Estimates for ideal, clean interfaces

Formula & Theory & Work of separation [J/m²] \\
\hline
Pm-3m NdHg(111) on Fm-3m Co2MnSi(111) & ML-predicted r2SCAN+rVV10 & 3.29 \\
orthorhombic K$_{2}$S$_{3}$(010) with a monoclinic BiVO$_{4}$(010) overlayer & ML-predicted r2SCAN+rVV10 & 0.63 \\